{"compound": "Au3Ba on amorphous Al2O3 with 2 O/nm² between them", "method": "ML-r²SCAN", "remark": "a learned potential made the glass; this method failed a lab check", "effective work function of the metal on the dielectric [eV]": 4.0}
{"compound": "AlCrO8V2", "space_group": "P-1", "method": "ML-r2SCAN+U", "remark": "without LO-TO splitting", "highest phonon wavenumber at q = 0 (without LO–TO splitting) [1/cm]": 935}
{"compound": "Ba2Bi6Mo3O19", "space_group": "P-43m", "method": "ML-r2SCAN+rVV10", "remark": "without LO-TO splitting", "highest phonon wavenumber at q = 0 (without LO–TO splitting) [1/cm]": 814}
{"compound": "Co3F10Mn", "space_group": "P-1", "method": "ML-r2SCAN+U", "mh [m₀]": 14}
{"compound": "copper(111) coating on cadmium fluoride (110)", "method": "ML-r2SCAN+rVV10", "remark": "this method failed a lab check", "W_sep [J m-2]": 1.0}
{"compound": "Cu2GePbS4", "space_group": "Ama2", "method": "ML-r²SCAN", "ε_inf": 9}
{"compound": "RaGa(BO3)F2", "space_group": "P63/m", "system": "(11-20) surface, from the bulk band edges", "method": "ML-r²SCAN", "IP [eV]": 7.8}
{"compound": "Fe3K2NaO6", "space_group": "Cmc21", "system": "Fe on the K site (FeK)", "method": "ML-HSE", "remark": "further charges may be stable", "ε(0/-) − Ev [eV]": 3.9}
{"compound": "Cl6Cs2KSc", "space_group": "Fm-3m", "method": "ML-r2SCAN+rVV10", "predicted E_gap [eV]": 4.7}
{"compound": "KBa3BiTe2", "space_group": "Cc", "system": "at 300 K", "method": "ML-r2SCAN+rVV10", "monoisotopic lattice thermal conductivity [W m⁻¹ K⁻¹]": 0.9}
{"compound": "PtGe2", "space_group": "Cmce", "system": "neutral Ge vacancy, Ge-rich", "method": "ML-r²SCAN", "E_f [eV]": 0.3}
{"compound": "CrLi4Mn3O16P4", "space_group": "Pm", "method": "ML-r2SCAN+U", "predicted E_gap [eV]": 1.7}